Machine-learning estimates, not calculations

With estimated HSE06, we obtain for the +3 state of Co on interstitial sites in SiC (F-43m) (3C) a diffusion barrier of 3.53 eV. With ML-r2SCAN, we obtain for In on interstitial sites with charge +1 in SnO2 (P42/mnm) (rutile) a hopping barrier for long-range diffusion of 0.78 eV. Calculations on interstitial scandium diffusion in HfO2 (P21/c) (monoclinic, charge +1) with estimated HSE06 yield an activation energy for migration of 2.47 eV. With surrogate r2SCAN, we obtain for the -1 state of substitutional Y on the Be sublattice diffusing with a Be vacancy in wurtzite BeO a migration barrier of 2.53 eV. Calculations on interstitially diffusing Co carrying total charge +3 in cuprite Cu2O with ML-r2SCAN yield a rate-limiting migration barrier of 0.9 eV. Calculations on the +5 state of Ta_int in TiO2 (P42/mnm) (rutile) with ML-r2SCAN yield a hopping barrier for long-range diffusion of 1.36 eV. Calculations on diffusing Au interstitials with charge +1 in germanium with surrogate r2SCAN yield a kinetic barrier to long-range diffusion of 0.18 eV. With ML-predicted r2SCAN, we obtain for Ta migration by the vacancy mechanism in GaSb (F-43m) (zinc-blende, on Ga's site, paired with a vacancy of Ga, charge -2) a kinetic barrier to long-range diffusion of 1.8 eV. Calculations on mobile interstitial Sb in the +1 charge state in GeO2 (α-quartz) with estimated HSE06 yield a migration barrier of 0.85 eV. Calculations on Sb_int^+5 in rhombohedral LaAlO3 with ML-HSE06 yield an activation energy for migration of 2.97 eV. Calculations on Si migration by the interstitial mechanism in CdTe (F-43m) (zinc-blende, charge +1) with ML-estimated r2SCAN yield an energy barrier for diffusion (excluding formation) of 0.66 eV. Calculations on interstitially diffusing He with charge +2 in rock-salt MgO with estimated HSE06 yield an energy barrier for diffusion (excluding formation) of 1.2 eV.